Estimates for ideal, clean interfaces

formula; functional; remark; interfacial work of separation [J/m2]
RbTbS2 (10-14) covered by Hf2S (0001); surrogate r²SCAN+rVV10; this method failed a lab check: work of separation; 1.84
Bi2Te2S (0001) covered by IrGe4 (0001); surrogate r²SCAN+rVV10; this method failed a lab check: work of separation; 0.52
ErMg (111) covered by LaRh2 (111); surrogate r²SCAN+rVV10; -; 3.14
InGaSb2 (001) [zincblende (100)] covered by TaC (100); surrogate r²SCAN+rVV10; this method failed a lab check: work of separation; 1.19
SiC2N4 (111) covered by SnNb2O6 (001); surrogate r²SCAN+rVV10; -; 1.19
NaErS2 (10-14) covered by MoB (001); surrogate r²SCAN+rVV10; this method failed a lab check: work of separation; 1
LaRu2 (111) covered by hexagonal Co (10-10); surrogate r²SCAN+rVV10; -; 2.99
P3121 IrGe4(0001) on P63mc ZnO(0001)A; surrogate r²SCAN+rVV10; this method failed a lab check: work of separation; 2.41
Pd5B2 (201) covered by Ta2C (10-10); surrogate r²SCAN+rVV10; -; 4.68
anatase-type TiO2 (001) with a Cu3Au (111) overlayer; surrogate r²SCAN+rVV10; this method failed a lab check: a work of adhesion's change between two substrates; 1.01
Pm-3m SrTl(110) on Fm-3m ZrN(100); surrogate r²SCAN+rVV10; -; 1.16
α-W (100) covered by Ba2Nb5O9 (001); surrogate r²SCAN+rVV10; -; 2.74
TaB2 (0001) covered by HfTe5 (010); surrogate r²SCAN+rVV10; -; 1.48
TiO2 (110) [P42/mnm] covered by NbTe4 (100); surrogate r²SCAN+rVV10; this method failed a lab check: work of separation; 0.38
LaCuO3 (10-14) covered by TmTl (110); surrogate r²SCAN+rVV10; -; 4.27
Im-3m W(100) on Pm-3m YPd3(100); surrogate r²SCAN+rVV10; -; 4.6
CaIn2P2 (0001) covered by Fe3Al2Si4 (001); surrogate r²SCAN+rVV10; this method failed a lab check: work of separation; 2
YAlO3 (010) with a Pt (111) overlayer; surrogate r²SCAN+rVV10; this method failed a lab check: a work of adhesion's change between two substrates; 1.98
cubic CdS (110) covered by Ta3Al2C (110); surrogate r²SCAN+rVV10; this method failed a lab check: work of separation; 2.01
Pm-3m TaIr3(111) on P63/mmc Hf(0001); surrogate r²SCAN+rVV10; -; 5.49
Ca2Sn (001) covered by Ti2AlC (0001); surrogate r²SCAN+rVV10; this method failed a lab check: work of separation; 1.97
R-3m PtCoO2(01-12) on Fm-3m Ir(110); surrogate r²SCAN+rVV10; -; 3.15
P63/mmc Mg(0001) on Pnma YScO3(100); surrogate r²SCAN+rVV10; this method failed a lab check: work of separation; 1.08
P63/mmc Mg(0001) on P63/mmc CuAlO2(10-10); surrogate r²SCAN+rVV10; this method failed a lab check: work of separation; 0.77
IrGe (001) covered by Al (111); surrogate r²SCAN+rVV10; -; 2.66
Li2CN2 (101) covered by NdBO3 (011); surrogate r²SCAN+rVV10; -; 0.93
Im-3m Fe(110) on Immm K2PtS2(001); surrogate r²SCAN+rVV10; this method failed a lab check: work of separation; 0.51
P63/mmc PdTe(10-10) on P63/mmc Hf2S(0001); surrogate r²SCAN+rVV10; -; 3.26
NaI (110) covered by TaP (103); surrogate r²SCAN+rVV10; this method failed a lab check: work of separation; 0.36
KBr (100) covered by Nb (110); surrogate r²SCAN+rVV10; this method failed a lab check: work of separation; 0.4
NaInSe2 (01-12) covered by Hf2Si (211); surrogate r²SCAN+rVV10; this method failed a lab check: work of separation; 1.8
F-43m CdTe(100) on P42/mnm MgF2(100); surrogate r²SCAN+rVV10; -; 0.33